ML-r2SCAN meta-GGA gives rhombohedral Na2TiF6 in R3 a DOS effective mass m*_DOS (holes) of 35.6 m_e. ML-r2SCAN meta-GGA gives Ca2MgP2 in Cmc21 a DOS effective mass m*_DOS (holes) of 1.12 m_e. ML-r²SCAN+rVV10 predicts that monoclinic CdSbO2F in P21/c has a DOS effective mass m*_DOS (holes) of 3.37 m_e. ML-r2SCAN meta-GGA predicts that monoclinic Rb2Mg3Br8 in C2/m has a DOS effective mass m*_DOS (holes) of 7.9 m_e. ML-r²SCAN+rVV10 predicts that monoclinic (Se2H5Br4)(BrO3) in Cc has a DOS effective mass m*_DOS (holes) of 5.0 m_e. ML-r²SCAN+rVV10 gives monoclinic NaYGaSbO6 in Pc a DOS effective mass m*_DOS (holes) of 7.9 m_e. ML-r²SCAN+rVV10 gives monoclinic Tl2NbBr4Cl2 in C2/m a DOS effective mass m*_DOS (holes) of 6.8 m_e. ML-r²SCAN+rVV10 gives monoclinic Ca(HSO4)2 in P21/c a DOS effective mass m*_DOS (holes) of 13.3 m_e. ML-r²SCAN+rVV10 gives monoclinic CsTlAl2Cl8 in C2/m a DOS effective mass m*_DOS (holes) of 8.9 m_e. ML-r²SCAN+rVV10 predicts that monoclinic BaAu2InTe2S2 in C2 has a DOS effective mass m*_DOS (holes) of 1.65 m_e. ML-r²SCAN+rVV10 gives monoclinic Cs8Li3Ti4SnAs8 in Pc a DOS effective mass m*_DOS (holes) of 6.1 m_e. ML-r²SCAN+U gives SrFe2Nb2(VO4)6 in R3 a DOS effective mass m*_DOS (holes) of 12.4 m_e. ML-r2SCAN meta-GGA gives K3Er2ThAsSe5 in R-3m a DOS effective mass m*_DOS (holes) of 1.98 m_e. ML-r²SCAN+rVV10 gives C12H24Br2Te6S3Zn in R3 a DOS effective mass m*_DOS (holes) of 8.3 m_e. ML-r2SCAN meta-GGA gives Ac2Eu3MgH14 in P41212 a DOS effective mass m*_DOS (holes) of 17.0 m_e. ML-r²SCAN+rVV10 predicts that Ba2SnGeTe4 in P2/m has a DOS effective mass m*_DOS (holes) of 1.24 m_e. ML-r2SCAN meta-GGA predicts that NaSn2F5 in P42/nbc has a DOS effective mass m*_DOS (holes) of 4.4 m_e. ML-r2SCAN meta-GGA gives pyrochlore Eu2Sn2O7 a DOS effective mass m*_DOS (holes) of 6.6 m_e. ML-r²SCAN+rVV10 gives LiBiCl4 in C2/m a DOS effective mass m*_DOS (holes) of 3.35 m_e. ML-r²SCAN+U predicts that hexagonal ErSbF4 in P63mc has a DOS effective mass m*_DOS (holes) of 3.43 m_e. ML-r2SCAN meta-GGA predicts that LiBaSb in Pnma has a DOS effective mass m*_DOS (holes) of 0.54 m_e. ML-r²SCAN+U gives Sr2BiVO6 in Cmc21 a DOS effective mass m*_DOS (holes) of 6.5 m_e. ML-r²SCAN+rVV10 gives monoclinic Ba2LaAs3 in C2/m a DOS effective mass m*_DOS (holes) of 2.30 m_e. ML-r²SCAN+rVV10 predicts that monoclinic RbScP2Se4S3 in C2 has a DOS effective mass m*_DOS (holes) of 2.85 m_e.